Q: What does ML-r2SCAN meta-GGA give for a (110) slab of sodium bromide (NaBr) [F-43m]?
A: The IP is 6.94 eV.

Task: estimate the ML-r²SCAN+rVV10 with HSE06 band edges result for Fm-3m NaCl(110) on F-43m ZnTe(110), fit 2.
Answer: hole barrier from NaCl into ZnTe -3.56 eV